formula & theory & remark & change in threshold voltage [V] \\
\hline
amorphous SiO2/HfO2 with an oxide layer of Th, at 3.6×10¹⁴ cations/cm² & ML-r2SCAN & a learned potential made the glass; this method failed a lab check; the HfO2 is largely crystalline & -0.413 \\
a-SiO2/(Y,Ta)O_x/a-HfO2 (Y:Ta = 75:25 in the interlayer) & ML-r2SCAN & a learned potential made the glass; this method failed a lab check; the HfO2 is largely crystalline & -0.284 \\
a-SiO2/(Dy,Tb)O_x/a-HfO2 (Dy:Tb = 75:25 in the interlayer) & ML-r2SCAN & a learned potential made the glass; this method failed a lab check; the HfO2 is largely crystalline & -0.394 \\
a-SiO2/(Zr,Sr)O_x/a-HfO2 (Zr:Sr = 75:25 in the interlayer) & ML-r2SCAN & a learned potential made the glass; this method failed a lab check; the HfO2 is largely crystalline & -0.417 \\
a-SiO2/(Ga,Y)O_x/a-HfO2 (Ga:Y = 75:25 in the interlayer) & ML-r2SCAN & a learned potential made the glass; this method failed a lab check; the HfO2 is largely crystalline & -0.034 \\
amorphous SiO2/HfO2 with an oxide layer of 50% Sn and 50% B & ML-r2SCAN & a learned potential made the glass; this method failed a lab check; the HfO2 is largely crystalline & -0.083 \\
a-SiO2/(B,Pr)O_x/a-HfO2 (B:Pr = 50:50 in the interlayer) & ML-r2SCAN & a learned potential made the glass; this method failed a lab check; the HfO2 is largely crystalline & -0.423 \\
a-SiO2/(Po,Ti)O_x/a-HfO2 (Po:Ti = 50:50 in the interlayer) & ML-r2SCAN & a learned potential made the glass; this method failed a lab check; the HfO2 is largely crystalline & -0.741 \\
a-SiO2/(Sn,Zr)O_x/a-HfO2 (Sn:Zr = 75:25 in the interlayer) & ML-r2SCAN & a learned potential made the glass; this method failed a lab check; the HfO2 is largely crystalline & -0.057 \\
a-SiO2/(Ac,Ce)O_x/a-HfO2 (Ac:Ce = 50:50 in the interlayer) & ML-r2SCAN & a learned potential made the glass; this method failed a lab check; the HfO2 is largely crystalline & -0.540 \\
a-SiO2/(Mo,Cs)O_x/a-HfO2 (Mo:Cs = 75:25 in the interlayer) & ML-r2SCAN & a learned potential made the glass; this method failed a lab check; the HfO2 is largely crystalline & -0.918 \\
amorphous SiO2/HfO2 with an oxide layer of 75% W and 25% Na & ML-r2SCAN & a learned potential made the glass; this method failed a lab check; the HfO2 is largely crystalline & -0.670 \\
a-SiO2/(C,Ho)O_x/a-HfO2 (C:Ho = 75:25 in the interlayer) & ML-r2SCAN & a learned potential made the glass; this method failed a lab check; the HfO2 is largely crystalline & -0.487 \\
amorphous SiO2/HfO2 with an oxide layer of Ce & ML-r2SCAN & a learned potential made the glass; this method failed a lab check; the HfO2 is largely crystalline & -0.486 \\
a-SiO2/(Ba,Ta)O_x/a-HfO2 (Ba:Ta = 75:25 in the interlayer) & ML-r2SCAN & a learned potential made the glass; this method failed a lab check; the HfO2 is largely crystalline & -1.123 \\
a-SiO2/(Y,Pb)O_x/a-HfO2 (Y:Pb = 75:25 in the interlayer) & ML-r2SCAN & a learned potential made the glass; this method failed a lab check; the HfO2 is largely crystalline & -0.564 \\
amorphous SiO2/HfO2 with an oxide layer of Sc & ML-r2SCAN & a learned potential made the glass; this method failed a lab check; the HfO2 is largely crystalline & -0.118 \\
a-SiO2/(Pr,Dy)O_x/a-HfO2 (Pr:Dy = 75:25 in the interlayer) & ML-r2SCAN & a learned potential made the glass; this method failed a lab check; the HfO2 is largely crystalline & -0.564 \\
a-SiO2/(La,Nb)O_x/a-HfO2 (La:Nb = 50:50 in the interlayer) & ML-r2SCAN & a learned potential made the glass; this method failed a lab check; the HfO2 is largely crystalline & -0.374 \\
a-SiO2/(Ba,Tl)O_x/a-HfO2 (Ba:Tl = 75:25 in the interlayer) & ML-r2SCAN & a learned potential made the glass; this method failed a lab check; the HfO2 is largely crystalline & -1.325 \\
amorphous SiO2/HfO2 with an oxide layer of 75% Gd and 25% Mg & ML-r2SCAN & a learned potential made the glass; this method failed a lab check; the HfO2 is largely crystalline & -0.439 \\
a-SiO2/(La,Na)O_x/a-HfO2 (La:Na = 50:50 in the interlayer) & ML-r2SCAN & a learned potential made the glass; this method failed a lab check; the HfO2 is largely crystalline & -1.200 \\
amorphous SiO2/HfO2 with an oxide layer of 50% Rb and 50% Yb, at 10.9×10¹⁴ cations/cm² & ML-r2SCAN & a learned potential made the glass; this method failed a lab check; the HfO2 is largely crystalline & -1.212 \\
a-SiO2/(Al,Li)O_x/a-HfO2 (Al:Li = 50:50 in the interlayer) & ML-r2SCAN & a learned potential made the glass; this method failed a lab check; the HfO2 is largely crystalline & -0.511 \\
a-SiO2/(Ca,Mo)O_x/a-HfO2 (Ca:Mo = 50:50 in the interlayer) & ML-r2SCAN & a learned potential made the glass; this method failed a lab check; the HfO2 is largely crystalline & -0.518 \\
a-SiO2/(Gd,Nb)O_x/a-HfO2 (Gd:Nb = 50:50 in the interlayer) & ML-r2SCAN & a learned potential made the glass; this method failed a lab check; the HfO2 is largely crystalline & -0.208 \\
amorphous SiO2/HfO2 with an oxide layer of 50% Be and 50% Na, at 10.9×10¹⁴ cations/cm² & ML-r2SCAN & a learned potential made the glass; this method failed a lab check; the HfO2 is largely crystalline & -0.869 \\
amorphous SiO2/HfO2 stack with an oxide layer whose cations are 50% boron and 50% protactinium at a combined areal density of 3.6×10¹⁴ cm⁻² & ML-r2SCAN & a learned potential made the glass; this method failed a lab check; the HfO2 is largely crystalline & -0.238 \\
a-SiO2/(Be,Eu)O_x/a-HfO2 (Be:Eu = 75:25 in the interlayer) & ML-r2SCAN & a learned potential made the glass; this method failed a lab check; the HfO2 is largely crystalline & -0.065 \\
a-SiO2/(Mo,Li)O_x/a-HfO2 (Mo:Li = 75:25 in the interlayer) & ML-r2SCAN & a learned potential made the glass; this method failed a lab check; the HfO2 is largely crystalline & -0.570 \\
amorphous SiO2/HfO2 with an oxide layer of 75% Ti and 25% Sr & ML-r2SCAN & a learned potential made the glass; this method failed a lab check; the HfO2 is largely crystalline & -0.395 \\
a-SiO2/(B,Sn)O_x/a-HfO2 (B:Sn = 50:50 in the interlayer) & ML-r2SCAN & a learned potential made the glass; this method failed a lab check; the HfO2 is largely crystalline & -0.084 \\